Estimates, from a fitted model

For each compound: ML-estimated coefficient of thermal expansion [10⁻⁶ K⁻¹]; ML-estimated volume modulus [GPa]; ML-estimated thermal conductivity λ [W/mK]; ML-estimated average atomic volume [Å³]; ML-estimated formation enthalpy [eV/atom]
magnesium chromium lanthanum oxide Mg0.56Cr0.44LaO3 | 10.4 146 3.23 11.8 -3.2
zinc molybdenum nitride ZnMoN2 | 6.6 257 17.8 10.0 -0.47
MgTeO4 | 6.7 154 18.1 11.0 -1.9
Lu6TlSn6As5S29 | 11.7 33.5 0.88 24 -1.0
VSn4 intermetallic | 16.5 66 7.6 23 -0.08
MgGa5Co intermetallic | 16.6 87 35.4 16.4 -0.22
Nd1.6Y0.4Si2O7 | 7.9 133 1.59 12.9 -3.6
Ga1.91Fe0.09O3 | 6.8 195 8.8 10.6 -2.2
K3Al2Sb3O12 | 10.6 95 3.11 13.8 -2.3
sodium terbium zirconium oxide NaTbZr2O6 | 9.0 147 2.19 12.9 -3.5
RhNiBi intermetallic | 13.2 132 11.6 16.4 -0.08
strontium thulium selenide SrTm2Se4 | 12.3 59 1.71 27 -2.2
HB2Pd2C | 9.8 153 20.2 9.7 -0.11
gadolinium iron magnesium oxide Gd3Fe4.95Mg0.05O12 | 8.0 158 4.53 12.1 -2.6
Ba2Tm4Fe2NiO12 | 10.4 147 2.38 12.9 -3.0
monoclinic HoTlS7P2 (C2) | 15.2 25.1 0.88 24 -0.8
hexagonal titanium aluminum boride Ti2AlB (P63/mmc) | 8.9 135 32.8 13.8 -0.59
lanthanum hafnium zirconium oxide La2Hf0.04Zr1.96O7 | 10.0 166 1.87 14.2 -3.9
monoclinic CuPH4O5I (P21/c) | 18.3 27.6 1.58 12.0 -1.3
SnTe2O5 | 13.5 44.9 2.50 15.0 -1.3
CaCu3Ti3.94Fe0.06O12 | 9.5 215 3.24 10.0 -2.6
europium iodide EuI3 | 25.1 17.0 0.95 40 -1.5
Na0.99Cr0.52Zn0.48O2 | 12.6 67 3.02 12.7 -2.0
monoclinic lutetium oxide LuO2 (C2/c) | 8.5 186 6.4 12.1 -3.4
sodium titanium nickel oxide Na0.94Ti0.6Ni0.4O2 | 13.2 121 3.09 10.7 -2.4
cobalt boride CoB2 | 8.8 255 40.4 7.5 -0.19
Zr2CO | 8.5 216 37.1 12.6 -2.1
K3SmHfAl3F19 | 19.1 45.8 1.68 13.7 -3.9
erbium titanium oxide Er2TiO5 | 7.9 145 3.78 13.4 -3.7
trigonal In6SbSe10 (P3221) | 13.5 29.3 0.75 28 -0.57
Sm2PF2 | 14.7 85 2.79 18.6 -3.2
S2CuSe9As6Ni | 15.7 31.6 1.34 23 -0.19